crystal; symmetry; method; remark; result
triclinic RuSrO5; P-1; ML-DFT-r2SCAN; -; enthalpy of formation -1.45 eV per atom
KMgF3(100) (Pm-3m)/MgAl2O4(110) (Fd-3m) stack; -; ML-r2SCAN+rVV10; this method failed a lab check; ideal work of separation (W_sep) 1.17 J/m^2